ML-r²SCAN+rVV10 gives a (01-12)-oriented Th2AsON surface (P3m1) an E_surf of 1.27 J/m2.

ML-DFT (r2SCAN) gives a (1 1 2)-oriented Hf3Ru2Au surface (P4/mmm) an E_surf of 1.99 J/m2.

ML-DFT (r2SCAN) predicts that a (0001)-oriented La9AlGe3S21 surface (R3) has an E_surf of 0.62 J/m2.

ML-DFT (r2SCAN) gives a (1 1 2)-oriented La5Co2Zn surface (I4/mcm) an E_surf of 0.76 J/m2.